Learned estimates of DFT results for real and hypothetical materials (not first-principles results).

formula	space group	theory	worst-axis resistivity scaling figure of merit ρ0 × λ [×10⁻¹⁶ Ω m²]
Mn4Zn3Fe6Ni18Ag	Cmcm	ML-r²SCAN	17
La5Zn4Ga6Ni4	I4/mcm	ML-r²SCAN	46
Al2Pd2Mg	C2/c	ML-r²SCAN	18
MgPd5	P6/mmm	ML-r²SCAN	11
Sr6NiIr	C2/m	ML-r2SCAN+rVV10	43
AgIr2Zn3Ga2	R-3	ML-r²SCAN	21
Nb8Zn4Ru3Rh9	Aem2	ML-r²SCAN	39
SrRu4As2	P42/mnm	ML-r²SCAN	27
Mn7NbNi7Pt16Rh	P-62m	ML-r²SCAN	23
ScPtAlSi	C2/m	ML-r²SCAN	31
Cd2CuN	Cmcm	ML-r²SCAN	138
YZnZr2N4	Cmcm	ML-r²SCAN	109
LaPt2Ag3	P6/mmm	ML-r²SCAN	28
Zr4Co3Sb4	Pm	ML-r²SCAN	87
TlIn7Sb4	Immm	ML-r2SCAN+rVV10	34
Sr2MgNi4Sn3	P-4m2	ML-r²SCAN	21
Ta5Mo4Rh	P1	ML-r²SCAN	17
Mg9Ga4	I4/m	ML-r²SCAN	15
La5PtGe2	I4/mcm	ML-r²SCAN	42
Sr4Ca4MgSe	I4/mmm	ML-r²SCAN	48
BaNi2Ga	Pmna	ML-r²SCAN	59
La4Zn2N	C2/m	ML-r²SCAN	32
Ca8Al28Ag3Pt	P-3m1	ML-r²SCAN	49
Pd3Ti	Imm2	ML-r²SCAN	24
La2W3Si4	P2_1/c	ML-r²SCAN	46
Ta15Nb5Zn8Pt3Rh	P2	ML-r²SCAN	32
ScTi4Cu5Au	P3m1	ML-r²SCAN	50
TiMgPd4In2	P4/mmm	ML-r²SCAN	15
Ge4SbTe8S	Cm	ML-r2SCAN+rVV10	141
TaAl4VInC3	P4/mmm	ML-r²SCAN	120
Y4Cu5Sb8	Amm2	ML-r²SCAN	179
Ti5NiPt4	P4/mmm	ML-r²SCAN	15